Estimated by a model fitted to DFT

We ran surrogate r2SCAN+rVV10 on the rhombohedral RbDyO₂ (10-11)/cubic NaBr (100) interface and found that its interface separation energy is 0.26 J m⁻². We ran surrogate r2SCAN+rVV10 on R-3m NaScO2(10-14) on F-43m YPtSb(100) and found that its interface separation energy is 0.68 J m⁻².